{"compound": "HfS3(001) [P2_1/m] deposited on SrMoO4(101) [I4_1/a]", "method": "ML-r2SCAN+rVV10 with HSE06 band edges", "VBM of HfS3 relative to SrMoO4 [eV]": 0.02}
{"compound": "P63/mmc TlInS2(0001) on Pm-3m KMgF3(100)", "method": "ML-r2SCAN+rVV10 with HSE06 band edges", "VBM of TlInS2 relative to KMgF3 [eV]": 5.06}